# Surrogate-model predictions for known or invented materials (not first-principles results)

- AuNaI₄ [I-4]: ML-r2SCAN+rVV10 shifted to the HSE06 gap refractive index along the c axis at 589 nm 2.63
- C₆H₈I₂F₃N₃ [Cmcm]: ML-r2SCAN+rVV10 shifted to the HSE06 gap refractive index along the c axis at 589 nm 1.92
- KBa₃PbBi [Pmc2₁]: ML-r2SCAN+rVV10 shifted to the HSE06 gap refractive index along the c axis at 589 nm 3.24
- Sr₁₀N₅ClF₄ [R-3m]: ML-r2SCAN shifted to the HSE06 gap refractive index along the c axis at 589 nm 2.19
- ZnMn2F6 [P42/mnm]: ML-r2SCAN+U shifted to the HSE06 gap refractive index along the c axis at 589 nm 1.52
- Gd₂H₂ClBr₃ [P3m1]: ML-r2SCAN+rVV10 shifted to the HSE06 gap refractive index along the c axis at 589 nm 2.00
- CsZn₂PSe₄ [I222]: ML-r2SCAN+rVV10 shifted to the HSE06 gap refractive index along the c axis at 589 nm 2.42
- CsMgGe₄N [P1]: ML-r2SCAN shifted to the HSE06 gap refractive index along the c axis at 589 nm 3.70